Properties predicted by machine learning for real and hypothetical materials (not first-principles results):

ML-HSE06 run on Lu3CuO6 (P-1) finished: predicted band gap = 1.97 eV
ML-HSE06 run on monoclinic Y2GeTe4 (C2/m, No. 12) finished: predicted band gap = 1.21 eV
ML-HSE06 run on orthorhombic Na2Ge2O5 (Ccc2, No. 37) finished: predicted band gap = 4.85 eV
ML-HSE06+D3 run on AlSbTe4 (P-1) finished: predicted band gap = 0.67 eV
ML-HSE06 run on monoclinic SiTi5N6 (C2/m, No. 12) finished: predicted band gap = 0.00 eV
ML-DD-r²SCANH run on monoclinic potassium thallium indium sulfide KTl6In7S14 (P2_1/c, No. 14) finished: predicted band gap = 1.87 eV
ML-HSE06 run on tetragonal ZnTiOS (P4/nmm, No. 129) finished: predicted band gap = 0.07 eV
ML-HSE06 run on orthorhombic AlPO (Cmcm, No. 63) finished: predicted band gap = 0.00 eV
ML-HSE06 run on Sr2TeF2 (I4/mmm) finished: predicted band gap = 3.12 eV
ML-HSE06 run on CuMgScSe3 (Cmcm) finished: predicted band gap = 1.50 eV
ML-HSE06 run on trigonal LaCeGeCl2 (P3m1, No. 156) finished: predicted band gap = 0.72 eV
ML-HSE06 run on AgMgAlF6 (P-31c) finished: predicted band gap = 5.10 eV
ML-DD-r²SCANH with spin-orbit coupling run on tetragonal bismuth scandium oxide BiScO4 (I4_1md, No. 109) finished: predicted band gap = 2.03 eV
ML-HSE06 run on orthorhombic Sb2O5 (Pnn2, No. 34) finished: predicted band gap = 2.44 eV
ML-HSE06+D3 run on monoclinic CaSn7(SCN)8F8 (Cm, No. 8) finished: predicted band gap = 3.57 eV
ML-HSE06 run on trigonal Tl3EuSb2O6 (P-3m1, No. 164) finished: predicted band gap = 1.32 eV
ML-HSE06 run on tetragonal Ca3GeTe4 (P4/mmm, No. 123) finished: predicted band gap = 1.44 eV
ML-DD-RSH-CAM with spin-orbit coupling run on trigonal bismuth indium sulfide Bi2In4S9 (P-3c1, No. 165) finished: predicted band gap = 1.79 eV
ML-HSE06 run on monoclinic gallium vanadium oxide GaV3O8 (Cm, No. 8) finished: predicted band gap = 1.86 eV
ML-HSE06 run on monoclinic Fe3Cu18H5C3 (P2/m, No. 10) finished: predicted band gap = 0.00 eV
ML-HSE06 run on MnPtO4 (Cmmm) finished: predicted band gap = 0.50 eV
ML-HSE06 run on triclinic silver indium gadolinium oxide AgIn7Gd24O48 (P1, No. 1) finished: predicted band gap = 1.79 eV
ML-HSE06 run on monoclinic C10H16B2N2O2 (C2/c, No. 15) finished: predicted band gap = 5.04 eV
ML-HSE06 run on tetragonal tantalum aluminum nickel telluride Ta7AlNi6Te17 (I-4m2, No. 119) finished: predicted band gap = 0.23 eV
ML-HSE06 run on Na2LaUO6 (P21/c) finished: predicted band gap = 3.46 eV
ML-HSE06+D3 run on Ni(CuF)F2·Cu2O (Cmc21) finished: predicted band gap = 2.02 eV
ML-G0W0 with spin-orbit coupling run on Sn2MnSe3 (P21/c) finished: predicted band gap = 0.96 eV
ML-HSE06 run on orthorhombic BaSeCl (Immm, No. 71) finished: predicted band gap = 2.27 eV
ML-HSE06 run on orthorhombic calcium zinc telluride CaZnTe2 (Pmmn, No. 59) finished: predicted band gap = 1.47 eV
an ML model of an optimally tuned hybrid with spin-orbit coupling run on hexagonal barium gallium oxide Ba4Ga6O13 (P6_3mc, No. 186) finished: predicted band gap = 5.63 eV
ML-DD-RSH-CAM with spin-orbit coupling run on triclinic Zn6CdIn8HgPbSe22 (P-1, No. 2) finished: predicted band gap = 1.26 eV
ML-HSE06 run on tetragonal calcium hafnium vanadium oxide CaHfV2O8 (I-4m2, No. 119) finished: predicted band gap = 4.09 eV